To the reader: each result here is what a machine-learned model estimates the named functional would give, not a calculation or measurement. Some random noise has been added.

In the case of In on the Si sublattice at the interface that Si(111) forms with BeAu (remark: an idealized interface), the bulk-to-interface segregation energy from surrogate r2SCAN is -1.01 eV.
Entry for Au substituting for Si immediately neighbouring Hf occupying one Si site in 4H-SiC (remark: all defects neutral): surrogate HSE06 binding energy = about 0.4 eV.
For the neutral-state binding energy for Zn at an interstitial site next to the Cd_Zn substitutional defect in ZnS, the surrogate HSE06 value is 0.9 eV.
Checked the surrogate r2SCAN relaxed separation work (lower of the values for leaving the impurity on the film or on the substrate) for W(110)/Si-ended FeSi-type CoSi(111) with an amount of O equivalent to 1/3 ML between film and substrate (remark: not checked against measurements) and got about 2.28 J/m².
Next is the Ru(0001)/rock salt-type LiF(001) boundary decorated with 0.57 ML of S (remark: not checked against measurements), where surrogate r2SCAN puts the relaxed work of separation (cost per unit area of detaching the film, with the impurity on the more favourable face) at about 0.0 J/m².
The table lists the surrogate r2SCAN+rVV10 interfacial work of separation for the Nb(110)/Mo2C(111) (ζ-Fe2N structure) interface with 6.1e14 Ti atoms per square centimetre (remark: this method has passed no lab check, and failed one on pairs that react) as 4.6 J/m2.
The neutral-pair binding energy obtained with surrogate HSE06 for a defect pair in silicon with the Zn_Si substitutional defect next to substitutional N is 2.02 eV.
Next is the vanadium interstitial trapped by a vacancy decorated with two N on adjacent substitutional sites in silicon, where surrogate HSE06 puts the trap binding energy (last interstitial only, all species neutral, positive if trapped) at 2.3 eV.
Turning to the Pd interstitial at the junction of LaSe and Si(111) (remark: an idealized interface), the surrogate r2SCAN energy of segregation (dopant at the optimal interface site minus dopant in the semiconductor) amounts to -1.4 eV.
According to surrogate HSE06, the pairwise binding energy for substitutional Be on the Ti site next to the Ti vacancy in SrTiO3 (remark: all defects neutral) equals 0.06 eV.
The surrogate HSE06 functional places the pairwise binding energy for the nearest-neighbour configuration of a single Te atom replacing Si and one Nb atom in place of a host Si atom in silicon (remark: all defects neutral) at about 1.8 eV.
